ML-HSE06 hybrid DFT gives a (10-10)-oriented surface of TaZn3FeMo3O16 (R-3, No. 148) (from the bulk band edges) an ionization energy of 9.31 eV. ML-r2SCAN meta-GGA predicts that a (1 0 -1)-oriented surface of CuWO3F2 (P21/m, No. 11) (from the bulk band edges) has an ionization energy of 7.85 eV. ML-r2SCAN+rVV10 predicts that a (1 1 1)-oriented surface of spinel Sc2MnSe4 (from the bulk band edges) has an ionization energy of 5.18 eV. ML-HSE06 hybrid DFT predicts that the (001) surface of Sr3LaScO6 (C2/c) (from the bulk band edges) has an ionization energy of 5.23 eV. ML-HSE06 hybrid DFT gives a (0001)-oriented surface of ordered Sn0.875Ge0.125Se2 (R-3m, No. 166) (from the bulk band edges) an ionization energy of 6.39 eV. ML-HSE06 hybrid DFT gives a (0 0 1)-oriented surface of Zn3AlAs3 (I-4m2, No. 119) (from the bulk band edges) an ionization energy of 4.74 eV. ML-r2SCAN meta-GGA predicts that a (0 0 1)-oriented surface of BaSn(VO4)2 (C2/m, No. 12) (from the bulk band edges) has an ionization energy of 5.21 eV. ML-HSE06 hybrid DFT gives a (01-12)-oriented surface of Pb4SnS5 (R-3m, No. 166) (from the bulk band edges) an ionization energy of 4.19 eV. ML-HSE06 hybrid DFT predicts that a (0 1 0)-oriented surface of Y3GaO6 (Cmc21, No. 36) (from the bulk band edges) has an ionization energy of 7.92 eV. ML-r2SCAN meta-GGA gives a (4 0 1)-oriented surface of Sr2Sn(AsO4)2 (C2/m, No. 12) (from the bulk band edges) an ionization energy of 6.03 eV. ML-r2SCAN meta-GGA gives a (1 1 0)-oriented surface of RbIO (I4/mmm, No. 139) (from the bulk band edges) an ionization energy of 5.03 eV. ML-HSE06 hybrid DFT predicts that a (0001)-oriented surface of SrMg5As4 (P-3m1, No. 164) (from the bulk band edges) has an ionization energy of 4.04 eV. ML-r2SCAN meta-GGA predicts that the (110) surface of ZnSb2 (P43) (from the bulk band edges) has an ionization energy of 4.71 eV. ML-r2SCAN meta-GGA predicts that a (1 1 -2)-oriented surface of Ba2PbTiO6 (Pm, No. 6) (from the bulk band edges) has an ionization energy of 6.20 eV. ML-r2SCAN meta-GGA predicts that a (1 0 0)-oriented surface of ordered Sc2Te0.5S2.5 (C2/m, No. 12) (from the bulk band edges) has an ionization energy of 5.45 eV. ML-HSE06 hybrid DFT predicts that a (3 1 0)-oriented surface of Sr2MnZrS5 (Cmc21, No. 36) (from the bulk band edges) has an ionization energy of 6.09 eV.